Calculated results with some random noise added

Calculations on hafnium-site indium adjacent to hafnium-site lanthanum in baddeleyite-type HfO$_{2}$ with approximate HSE06 hybrid DFT (remark: the host may rearrange around In_Hf–La_Hf(0)) yield a binding energy E$_{b}$ ((In$_\text{Hf}$-La$_\text{Hf}$)$^{×}$ from In$_\text{Hf}^{×}$ + La$_\text{Hf}^{×}$, isolated defects minus complex) of 1.33 eV.